Estimates from a network trained on simulations (not first-principles results)

formula, theory, remark, density [g/cm³]
amorphous S6Sb94, ML-r2SCAN+rVV10, a learned potential made the glass, 5.97